formula & symmetry & system & functional & remark & result \\
\hline
glassy Ta₂O₅–SiO₂–MgO (29.9 mol% Ta₂O₅, 55.8 mol% SiO₂, 14.3 mol% MgO) & - & - & an ML model of a learned potential & - & density 4.69 g/cc \\
interface of Si₀.₂₅Ge₀.₇₅ with Hg₀.₃₁₂₅Zn₀.₆₈₇₅S grown on InAs(001) & - & - & ML-HSE06 + spin-orbit coupling & this method failed a lab check & valence-band offset (Si₀.₂₅Ge₀.₇₅ minus Hg₀.₃₁₂₅Zn₀.₆₈₇₅S) 1.20 eV \\
Al4Sn2Ge4TeS & Cc & - & ML-r²SCAN+rVV10 & - & heat of formation -0.22 eV/atom \\
InBa₃P₃ & Cmce & phosphorus self-interstitial, at the defect's most favorable μ limit & ML-r²SCAN+rVV10 with HSE06 band edges & further charges may be stable & formation energy for E_F in the middle of the band gap 1.30 eV \\